crystal & symmetry & system & method & remark & result \\
\hline
Cs2K2MgIn2P4 & P-1 & - & ML-DFT-HSE06 & - & predicted bandgap 2.00 eV \\
Cr & P6$_3$/mmc, No. 194 & dilute Ge impurity & ML-DFT-r2SCAN & - & ΔH$_{sol}$ (elemental solute reference) -0.23 eV \\
Hf$_2$GeO$_6$ & F-43m, No. 216 & - & ML-r²SCAN+U & - & electron effective mass m* 1.25 m_0 \\
glassy Hf$_{0.88}$Sc$_{0.12}$O$_{1.94}$ & - & - & ML-r²SCAN+rVV10 & a learned potential made the glass & elastic modulus (E) 150 GPa \\